{"formula": "In0.6875Ga0.3125As0.6875P0.3125/Al0.625Ga0.375As0.3125Sb0.6875 heterojunction on a (001) InP substrate", "xc": "ML-HSE06+SOC", "remark": "this method failed a lab check", "band offset VBM(In0.6875Ga0.3125As0.6875P0.3125) − VBM(Al0.625Ga0.375As0.3125Sb0.6875) [eV]": -0.4}
{"formula": "AlP/AlGaAs (25% Al) heterojunction on a (001) InP substrate", "xc": "ML-HSE06+SOC", "remark": "this method failed a lab check", "band offset VBM(AlP) − VBM(Al0.25Ga0.75As) [eV]": -0.7}